Machine-learning estimates for materials that may not exist

[ML-DFT (r2SCAN)] LiSrPr5C2I10 (space group Cm): K0 = 17.8 GPa
[ML-r2SCAN on a learned potential's paths] MgSnP2 (space group Pna21), Mg_i migration, ion charge: 2, path: the easiest: Em = 0.65 eV
[ML-DFT (r2SCAN)] Cu4Zn3Ga (space group P4/mmm): estimated VBM–CBM gap = 0.00 eV
[ML-DFT (r2SCAN)] Si(CN2)2 (space group Pbcn): r2SCAN electronic dielectric constant = 3.00
[ML-r2SCAN+rVV10] Pd3BeO4(100) (space group I-42m): E_surf = 1.59 J/m2
[ML-DFT (r2SCAN)] amorphous SiO2/HfO2 with an oxide layer of 75% Eu and 25% Mg (remark: a learned potential made the glass; this method failed a lab check; the HfO2 is largely crystalline): ΔVth = -0.402 V
[ML-hybrid DFT (HSE06)] Sc5Se5S3 (space group P21): estimated VBM–CBM gap = 0.55 eV
[ML-DFT (r2SCAN)] YTi3C2Sb2 (space group P3m1): rigidity modulus = 51 GPa